Estimates, from a fitted model

# ML-estimated energy gap [electronvolts]; ML-estimated Debye temperature [kelvins]; ML-estimated highest phonon frequency [cm⁻¹]
AlBi₃Te₆, 0.28, 160, 241
SeP₀.₈₅As₀.₁₅, 2.20, 170, 502
AsCdLiS₃, 2.47, 240, 418
CdCe₂S₄, 2.22, 250, 310
S₅Sr₂Zn (Pnma, orthorhombic), 2.73, 290, 423
BaOTeY, 1.64, 200, 448
LiCu3SrTe4, 0.72, 190, 290
Ba₆Ag₃.₉₂Sn₃.₀₈S₁₆, 2.22, 230, 358